# ML estimates

Compound & Symmetry & Theory & Remark & Result \\
\hline
amorphous La34Sc32Hf25Al9 oxynitride with 39% N & - & ML-DFT-r2SCAN & a learned potential made the glass & static dielectric constant ε$_0$ 23.4 \\
ordered Sr$_{0.5}$Ca$_{0.5}$Au$_2$ (10$\bar{1}$2) & P6/mmm, no. 191 & ML-DFT-r2SCAN & - & surface formation energy 0.68 J/m^2 \\
zirconium silicon telluride contact to ML platinum ditelluride & - & ML-r²SCAN+rVV10 with HSE06 band edges & this method failed a lab check & barrier height Φ$_{Bn}$ 0.95 eV \\
Ba$_3$As$_2$S$_8$ & R$\bar{3}$m, no. 166 & ML-DFT-HSE06 & - & optical dielectric constant 4.94 \\
amorphous In46Ge33Hf21 oxide & - & ML-r²SCAN+rVV10 & a learned potential made the glass & per-atom formation energy -2.20 eV atom⁻¹ \\
bcc tungsten(110)/germanium(111) stack & - & ML-r²SCAN+rVV10 & this method failed a lab check & work of separation per unit area 3.26 J/m^2 \\
Sr$_4$Si$_7$PoH$_{24}$N$_4$O$_{26}$ & R3, no. 146 & ML-r²SCAN+rVV10 & - & electron band mass 1.45 mₑ \\
CrNb$_{15}$C$_{16}$ & Im$\bar{3}$m, no. 229 & ML-DFT-r2SCAN & - & predicted VBM–CBM gap 0.00 eV \\